{"compound": "Ho2Ca", "space_group": "P63/mmc", "method": "ML-r²SCAN", "bulk resistivity at room temperature [μΩ-cm]": 83}